Surrogate-model predictions for possibly hypothetical materials (not simulated directly)

ML-r²SCAN run on La2Au3 [I4/mmm, #139] finished: longitudinal elastic wave velocity (vl) = 2.98 km s⁻¹
ML-r²SCAN run on La6Lu4Ni2BiRh2O9 [P-4m2, #115] finished: longitudinal elastic wave velocity (vl) = 4.53 km s⁻¹
ML-r²SCAN run on ordered PtGa0.25Al0.75 [R3, #146] finished: longitudinal elastic wave velocity (vl) = 4.80 km s⁻¹
ML-r²SCAN run on Ca2Cu3AlSi4 [P-4m2, #115] finished: longitudinal elastic wave velocity (vl) = 6.41 km s⁻¹
ML-r2SCAN+U run on BaSr3Y4O12 [P1, #1] finished: longitudinal elastic wave velocity (vl) = 6.09 km s⁻¹
ML-r2SCAN+U run on CaFeO(PO4) [C2, #5] finished: longitudinal elastic wave velocity (vl) = 6.71 km s⁻¹
ML-r²SCAN run on Co2PdAs4 [Fd-3m, #227] finished: longitudinal elastic wave velocity (vl) = 5.10 km s⁻¹
ML-r²SCAN run on Ba9Sr3Zn4 [P-1] finished: longitudinal elastic wave velocity (vl) = 2.25 km s⁻¹
ML-r²SCAN run on Y2NiSi4 [Amm2, #38] finished: longitudinal elastic wave velocity (vl) = 6.53 km s⁻¹
ML-r²SCAN run on CaHfTi6N2 [Cmcm, #63] finished: longitudinal elastic wave velocity (vl) = 6.12 km s⁻¹
ML-r²SCAN run on Mn4NiPt3 [I4/mmm, #139] finished: longitudinal elastic wave velocity (vl) = 4.80 km s⁻¹
ML-r²SCAN run on YWCr2Si [I4mm] finished: longitudinal elastic wave velocity (vl) = 5.15 km s⁻¹